However they are worded, all statements below give machine-learned estimates of the named method's results, not calculations or measurements. Some random noise has been added.

If surrogate hybrid DFT (HSE06) is used for a vacancy decorated with two In and two Bi on adjacent substitutional sites in elemental silicon-I, the resulting total association energy (energy released when the vacancy and all dopants come together, all species neutral) is 6.85 eV.
The entry for Au on Si's site next to interstitial W in diamond cubic Si (Fd-3m) records the surrogate hybrid DFT (HSE06) binding energy (positive if they attract) (between neutral defects) as 1.7 eV.
Checked the surrogate hybrid DFT (HSE06) binding energy of the added interstitial for Mo at an interstitial site bound to a dopant-vacancy complex of composition Ge4V in silicon (remark: all defects neutral) and got 2.78 eV.
Property: interstitial-to-cluster binding energy; system: the defect in diamond-cubic Ge (Fd-3m) made by adding an extra Na atom between lattice sites to a single S4V defect (remark: all defects neutral); surrogate hybrid DFT (HSE06) value: 2.1 eV.
Surrogate hybrid DFT (HSE06) binding energy (positive if they attract) (between neutral defects) for the cobalt–lanthanum complex (CoSn–LaSn) in α-stannous oxide: about 0.58 eV.
Surrogate hybrid DFT (HSE06) association energy (energy released on pairing) for neutral defects for the Sc$_{i}$–Fe$_{Al}$ complex in B3 AlAs: 1.8 eV.
